Q: What does ML-r2SCAN+rVV10 give for glassy HfZnYO$_{x}$N$_{y}$ (Hf:Zn:Y = 75:18:7, O:N = 84:16) (remark: a learned potential made the glass)?
A: The mass density is 8.90 g/cm3.

Q: What does ML-r2SCAN+rVV10 with HSE06 band edges give for a β′-TaRu(101)/monoclinic HgCdO$_{2}$(010) Schottky contact (remark: this method failed a lab check)?
A: The electron barrier height is 0.01 eV.

Task: estimate the ML-r2SCAN+rVV10 result for glassy SiBaO$_{x}$N$_{y}$ (Si:Ba = 95:5, O:N = 84:16) (remark: a learned potential made the glass).
Answer: Young's modulus of elasticity 84 GPa

Task: estimate the ML-r2SCAN+rVV10 result for TlGaSe2 (I4/mcm).
Answer: hole effective mass 0.52 m_e

Q: What does ML-r2SCAN+rVV10 give for MgZnB$_{4}$H$_{16}$(110) surface (Pca2$_{1}$, no. 29)?
A: The surface formation energy is 0.13 J/m².

Task: estimate the ML-r²SCAN result for barium gallium tantalum oxide (Ba$_{2}$GaTaO$_{6}$) (Fm$\bar{3}$m, no. 225).
Answer: CBM effective mass 1.71 m_e

Task: estimate the ML-r2SCAN, quasi-harmonic to first order result for MgBe$_{2}$As$_{4}$SeS$_{8}$ (I$\bar{4}$, no. 82).
Answer: r²SCAN orientation-averaged coefficient of linear thermal expansion at 300 K 9.7 ×10⁻⁶ K⁻¹

Q: What does ML-r2SCAN+rVV10 give for the (01-12) surface of Sb2O3 (P-3m1) (from the bulk band edges)?
A: The ionisation energy is 5.32 eV.

Q: What does ML-r²SCAN give for Li$_{2}$CaSiS$_{4}$ (I$\bar{4}$2m, no. 121)?
A: The ε(0) is 10.9.

Q: What does ML-r²SCAN give for Li2HfO3 (Cmc21)?
A: The ε(0) is 9.1.

Task: estimate the ML-r2SCAN+rVV10 result for orthorhombic Ag2BaSnSe4(010)/trigonal MgBe2N2(10-11) (remark: this method failed a lab check).
Answer: interfacial work of separation 0.29 J/m²

Q: What does ML-r2SCAN+rVV10 give for Li3CaMgTeI5 (Cc)?
A: The modulus of rigidity is 8.9 GPa.

Task: estimate the ML-r2SCAN+rVV10 with HSE06 band edges result for a bcc Nb(100)/defect chalcopyrite ZnAl$_{2}$Te$_{4}$(100) Schottky contact (remark: this method failed a lab check).
Answer: electron barrier height 1.31 eV

Q: What does ML-r2SCAN+rVV10 give for bilayer ISe2 (remark: this method failed a lab check)?
A: The work of adhesion is 0.267 J/m².

Q: What does ML-r²SCAN give for the Cd_Tb–Tb_Cd double antisite in Tb-Cd compound TbCd$_{2}$ (P6/mmm, no. 191) (charge: 0)?
A: The energy cost of swapping two nearby atoms is 1.71 eV.

Task: estimate the ML-r²SCAN result for lanthanum magnesium silicide (LaMgSi$_{2}$) (Cmcm, no. 63).
Answer: predicted band gap 0.00 eV

Task: estimate the ML-r²SCAN result for hafnium iron germanide (HfFe$_{4}$Ge$_{6}$) (I$\bar{4}$2m, no. 121).
Answer: modulus of rigidity 90 GPa

Q: What does ML-r2SCAN+rVV10 with HSE06 band edges give for a delafossite PtCoO$_{2}$(11$\bar{2}$0)/rhombohedral B(10$\bar{1}$1) Schottky contact (remark: this method failed a lab check)?
A: The electron barrier height is 1.68 eV.

Task: estimate the ML-r²SCAN result for lithium gold sulfide (LiAuS) (I$\bar{4}$, no. 82).
Answer: modulus of rigidity 10.3 GPa

Task: estimate the ML-r²SCAN result for the Ag_Zn–Zn_Ag double antisite in Ag$_{2}$ZnTeS$_{4}$ (I$\bar{4}$2m, no. 121) (charge: 0).
Answer: energy cost of swapping two nearby atoms 0.13 eV

Task: estimate the ML-HSE result for Na$_{2}$GeS$_{3}$ (Imm2, no. 44).
Answer: high-frequency dielectric constant ε$_{∞}$ 3.80

Q: What does ML-r²SCAN give for amorphous Zr79P13Ti8 oxide (remark: a learned potential made the glass)?
A: The static dielectric constant is 20.1.

Q: What does ML-r²SCAN give for cesium indium molybdenum oxide (Cs$_{5}$InMo$_{4}$O$_{16}$) (C2/c, no. 15)?
A: The K$_{0}$ is 25.3 GPa.

Task: estimate the ML-HSE result for the (100) surface of Y4TeS5 (C2/m) (from the bulk band edges).
Answer: ionisation energy 5.59 eV